monoclinic AuGeSe$_{3}$Sr (P2$_{1}$/m); ML-r²SCAN+rVV10; electronic DOS g(E$_{F}$) 0.325 per eV per atom
tetragonal Co$_{2}$Fe$_{3}$Mg$_{2}$Sc$_{2}$V$_{3}$ (P4/mmm); ML-r2SCAN; electronic DOS g(E$_{F}$) 0.559 per eV per atom
tetragonal Au$_{4}$Ta$_{3}$ (I4/mmm); ML-r2SCAN; electronic DOS g(E$_{F}$) 0.534 per eV per atom
trigonal NPd$_{6}$Tl$_{2}$ (P3); ML-r2SCAN; electronic DOS g(E$_{F}$) 0.395 per eV per atom